Estimated by a model fitted to DFT

Formula & Functional & Remark & Ideal work of separation [J m-2] \\
\hline
cubic MgPd(110) on α-Ti₃SiC₂(101̄2) & ML-estimated r2SCAN+rVV10 & - & 2.59 \\
Cr(110) bonded to Al-terminated 211 MAX-type Ti₂AlN(0001) & ML-estimated r2SCAN+rVV10 & this method has passed no lab check, and failed one on pairs that react & 3.74 \\
trigonal ZrTe₂(0001) on orthorhombic RuAs₂(010) & ML-estimated r2SCAN+rVV10 & this method failed a lab check: work of separation & 0.4 \\
Pmn21 WTe2(001) on P63/mmc Nb2GaC(10-10) & ML-estimated r2SCAN+rVV10 & - & 0.86 \\
orthorhombic YAlO₃(110) on orthorhombic AlGaN₂(010) [wurtzite (10-10)] & ML-estimated r2SCAN+rVV10 & - & 1.8 \\
orthorhombic InS(010) on cubic CdTe(111)B & ML-estimated r2SCAN+rVV10 & - & 0.42 \\
P63/mmc Ti(10-11) on I41md NbAs(001) & ML-estimated r2SCAN+rVV10 & - & 4.51 \\
β′-NbRu(101) on rhombohedral CdCl₂(0001) & ML-estimated r2SCAN+rVV10 & this method failed a lab check: work of separation & 0.96 \\
P-6m2 MoP(10-10) on Fm-3m LaMg3(111) & ML-estimated r2SCAN+rVV10 & - & 2.95 \\
monazite-type LaVO₄(001) on tetragonal CuInS₂(101) & ML-estimated r2SCAN+rVV10 & - & 0.6 \\
hexagonal CdS(101̄0) on trigonal SrZn₂P₂(0001) & ML-estimated r2SCAN+rVV10 & - & 0.95 \\
cubic YPo(100) on rutile IrO₂(110) & ML-estimated r2SCAN+rVV10 & - & 3.56 \\
Fddd TiSi2(010) on P63/mmc Cr2AlC(0001) & ML-estimated r2SCAN+rVV10 & - & 4.64 \\
fluorite-type PrH₂(111) on rock-salt PaN(111) & ML-estimated r2SCAN+rVV10 & - & 2.08 \\
F-43m GaAs(100) on Cmc21 BaMgF4(010) & ML-estimated r2SCAN+rVV10 & - & 0.39 \\
Im-3m Nb(100) on P-3m1 SrMg2Bi2(0001) & ML-estimated r2SCAN+rVV10 & this method failed a lab check: work of separation & 2.05 \\